Neural-network predictions for known or invented materials (not first-principles results)

Q: What does ML-DFT (r2SCAN) give for monoclinic K2Zn3Te4 (potassium zinc telluride) in P2/c, monoclinic?
A: The cohesive energy is 2.48 eV/atom.

Task: estimate the ML-DFT (r2SCAN) result for tetragonal Ca-Pd-In compound CaPd2In2 in P4/nmm, tetragonal.
Answer: absorption of a small sphere in water (700 to 1350 nm) 3.62 μm²/μm³

Task: estimate the ML-r2SCAN with HSE06 band edges result for a ZrW2/AlN(0001) Schottky junction (remark: this method failed a lab check).
Answer: hole barrier 2.83 eV

Q: What does ML-DFT (r2SCAN) give for cubic Co7GaN2 (cobalt gallium nitride) in Fm-3m, cubic?
A: The permittivity at 633 nm (ε2) is 20.1.

Task: estimate the ML-DFT (r2SCAN) result for tetragonal Pt-Pd-Al compound Pt3PdAl12 in I4/mmm, tetragonal.
Answer: longitudinal sound speed 5.54 km/s

Q: What does ML-DFT (r2SCAN) give for PbW6Se8 in R-3?
A: The interband ε2 (1 eV) is 4.75.

Task: estimate the ML-DFT (r2SCAN) result for tetragonal HoRu2Si2 (holmium ruthenium silicide) in I4/mmm, tetragonal.
Answer: width of hyperbolic range 0.000 eV

Q: What does ML-r2SCAN+U give for monoclinic CaMgMnF6 (calcium magnesium manganese fluoride) in Cm, monoclinic?
A: The elastic constant (C33) is 117 GPa.